# Values estimated by a neural network for known or invented materials (not simulated directly)

ML-DFT (r2SCAN) run on orthorhombic SrMg₇AlSnIr (space group Imm2, no. 44) finished: plasma frequency ω_p = 3.51 eV
ML-DFT (r2SCAN) run on hexagonal Mn₂AlB (space group P6̄m2, no. 187) finished: plasma frequency ω_p = 3.17 eV